These calculated values have been blurred a little, so none is exact.

Density functional theory with approximate HSE06 puts the Eb (neutral pair from neutral constituents, > 0 is attractive) for B on Si's site next to interstitial Cr in diamond cubic Si (Fd-3m) at about 1.45 eV.
Density functional theory with approximate HSE06 puts the Eb (Al_Si[-] + Pt_Si[2+] → (Al_Si–Pt_Si)[+], > 0 is attractive) for Al on Si's site next to Pt on Si's site in diamond cubic Si (Fd-3m) at 1.24 eV.
The transition level ε(0/2-) measured down from the CBM for Ca on Hf's site next to Mg on Hf's site in monoclinic HfO2 (P21/c) (remark: the host may rearrange around Ca_Hf–Mg_Hf(0); the host may rearrange around Ca_Hf–Mg_Hf(-2)), according to approximate HSE06, is 4.2 eV.
Result for BP(110) with a Li2AgSb(110) overlayer, approximate r2SCAN+rVV10 with HSE06 band edges level, ΔEv (film relative to the substrate): about 1.45 eV.
For reference, the approximate r2SCAN unrelaxed W_sep for a largely disordered BeNb/HfSiO4 stack, with 2 O/nm² at the interface (remark: a learned potential made the glass) is 2.1 J/m².
Question: For B in place of Ge or Si at the interface of Si0.5Ge0.5 on Si(111) (1.95×10¹⁴ per cm²) (remark: the alloy is an ordered stand-in), what is the partitioning energy (bulk Si0.5Ge0.5 minus bulk Si) in approximate r2SCAN? Answer: -0.4 eV.
Approximate r2SCAN+rVV10 with HSE06 band edges | Pnma Sb2S3(100) on P-4m2 CdZnTe2(100) [zincblende (110)] | ΔEv (film relative to the substrate) | about -0.32 eV
The interfacial segregation energy relative to bulk GaN obtained with approximate HSE06 for the chlorine interstitial at the interface between In0.25Ga0.75N and the GaN(0001) substrate (areal density 2.85 × 10¹⁴ cm⁻²) is -1.06 eV.
Going by approximate HSE06, the Eb (p-type limit, EF = Ev, > 0 is attractive) for a C_O-Mg_Al pair in alpha-alumina (remark: C_O–Mg_Al(+5) may not be converged; C_O(+6) may not be converged) should be 2.55 eV.
In this work, the segregation energy E_seg from the bulk for the arsenic dopant replacing silicon at site 1 of atomic plane 3 (coordinated by 4 Si) at the interface between silicon and amorphous Ti0.33Si0.67, sample 1 at the approximate r2SCAN (VASP, relaxed, force limit: 0.01) level is about -0.68 eV.
Result for the GaP/Si(001) heterojunction with C replacing an interfacial Si atom (areal density 1.69 × 10¹⁴ cm⁻²), approximate r2SCAN level, segregation energy relative to bulk silicon: -0.4 eV.
Method: approximate r2SCAN; property: unrelaxed W_sep; structure: a Lu3Ni/ZrO2 stack (remark: a learned potential made the glass); value: about 4.84 J/m².
For a bilayer with PtTeSe on top of HfS2, the approximate r2SCAN+rVV10 with HSE06 band edges ΔEc (top layer relative to the bottom layer) is about 0.19 eV.
For Al on Ge's site next to Al on Ge's site in rutile GeO2 (P42/mnm), approximate r2SCAN gives the transition level ε(-/2-) measured from the VBM as 0.12 eV.
The approximate HSE06 number for the barrier to long-range migration in three dimensions of interstitial H (H_i) diffusion in tetragonal strontium titanate (q = +1) is about 0.55 eV.
For a bilayer with PtSe2 on top of Sb2Te3, we find the approximate r2SCAN+rVV10 with HSE06 band edges ΔEc (top layer relative to the bottom layer) to be 0.4 eV.
